# Neural-network predictions

We ran ML-r2SCAN+rVV10 on the (100) surface of CaTaB in P4/nmm and found that its direction-averaged surface stress (tensile positive) is 0.62 N/m.
When the (103) surface of LaAu2Si2 in I4/mmm is calculated with ML-DFT-r2SCAN, the direction-averaged surface stress (tensile positive) is 1.13 N/m.
We ran ML-DFT-r2SCAN on the (11-20) surface of ScMg2 in P63/mmc and found that its direction-averaged surface stress (tensile positive) is 0.42 N/m.
When the (111) surface of YbAl in Pm-3m is calculated with ML-DFT-r2SCAN, the direction-averaged surface stress (tensile positive) is 0.81 N/m.
We ran ML-DFT-r2SCAN on a (001)-oriented surface of Mg1 Pt4 Te8 in I4/mmm, No. 139 and found that its direction-averaged surface stress (tensile positive) is 0.32 N/m.
We ran ML-r2SCAN+rVV10 on a (100)-oriented surface of Mg3 Sb2 in C2/m, No. 12 and found that its direction-averaged surface stress (tensile positive) is -0.02 N/m.
When a (411)-oriented surface of Ge2 Ni1 Sb3 in Imm2, No. 44 is calculated with ML-DFT-r2SCAN, the direction-averaged surface stress (tensile positive) is 0.73 N/m.
We ran ML-DFT-r2SCAN on the (001) surface of Ba2CaO3 in Immm and found that its direction-averaged surface stress (tensile positive) is 1.17 N/m.
When the (10-1) surface of Y2SiO4(CO3) in P-1 is calculated with ML-DFT-r2SCAN, the direction-averaged surface stress (tensile positive) is 1.89 N/m.
When a (01-1)-oriented surface of Co1 O6 Pd1 Sr2 in P-1, No. 2 is calculated with ML-DFT-r2SCAN, the direction-averaged surface stress (tensile positive) is -0.16 N/m.
When a (010)-oriented surface of C3 S6 V6 Y1 in C2/m, No. 12 is calculated with ML-DFT-r2SCAN, the direction-averaged surface stress (tensile positive) is 1.30 N/m.
We ran ML-r2SCAN+rVV10 on a (010)-oriented surface of In1 P1 in Cmcm, No. 63 and found that its direction-averaged surface stress (tensile positive) is 0.36 N/m.